ML estimates for real and hypothetical materials (not first-principles results)

anosovite-type Ta$_3$N$_5$, substitutional O impurity at the N site
functional: ML-DD-RSH-CAM
remark: further charges may be stable
transition level ε(0/+1) measured from the VBM: 2.37 eV

TiMnCo$_2$(1 0 5) surface (space group I-4m2)
functional: ML-DFT-r2SCAN
work function: 4.12 eV